Sc2TiVO6 (R3, no. 146) was studied in ML-r2SCAN, where its mean linear thermal expansion at 300 K equals 7 ppm/K.
TaPtGe (Pnma, no. 62) was studied in ML-r2SCAN, quasi-harmonic to first order, where its mean linear thermal expansion at 300 K by r2SCAN equals 9 10⁻⁶/K.
BaB2S4 (Cc, no. 9) was studied in ML-r2SCAN+rVV10, where its mean linear thermal expansion at 300 K equals 13 ppm/K.
Within ML-r2SCAN, V3B4 (Immm, no. 71) is found to have a mean linear thermal expansion at 300 K of 5 ppm/K.